{"compound": "monoclinic BiLu3O3", "space_group": "C2/m, No. 12", "method": "ML-r2SCAN", "vibrational zero-point energy [meV atom⁻¹]": 42}